Ti2In2BiAs3S4 (R-3m), (0001) surface / ML-r2SCAN+rVV10 / isotropic part of the surface stress tensor (positive for tension): 0.20 N/m
Mn2Mo2Zr (I4/mmm), (101) surface / ML-DFT-r2SCAN / isotropic part of the surface stress tensor (positive for tension): 1.41 N/m
Sr2Y2Se5 (P2_1/m), (10-2) surface / ML-DFT-r2SCAN / isotropic part of the surface stress tensor (positive for tension): 0.60 N/m
Ba3Np5O15 (P4/mbm), (100) surface / ML-DFT-r2SCAN / isotropic part of the surface stress tensor (positive for tension): 0.36 N/m
PdCuGa2 (Cmme), (001) surface / ML-DFT-r2SCAN / isotropic part of the surface stress tensor (positive for tension): 0.96 N/m
BaCrCl6 (R-3), (01-12) surface / ML-r2SCAN+U / isotropic part of the surface stress tensor (positive for tension): 0.33 N/m
YSc2FeBi3Ru2 (P-6m2), (0001) surface / ML-r2SCAN+rVV10 / isotropic part of the surface stress tensor (positive for tension): 1.11 N/m
Mn3Ge4 (Immm), (001) surface / ML-DFT-r2SCAN / isotropic part of the surface stress tensor (positive for tension): 0.47 N/m
NiSbAs (P21/c), (100) surface / ML-DFT-r2SCAN / isotropic part of the surface stress tensor (positive for tension): 0.53 N/m
GdP (Fm-3m), (110) surface / ML-DFT-r2SCAN / isotropic part of the surface stress tensor (positive for tension): 0.65 N/m
NiFe2O6 (C2/c), (100) surface / ML-r2SCAN+U / isotropic part of the surface stress tensor (positive for tension): 0.02 N/m
Sc4Sb (P-3m1), (10-12) surface / ML-DFT-r2SCAN / isotropic part of the surface stress tensor (positive for tension): 0.93 N/m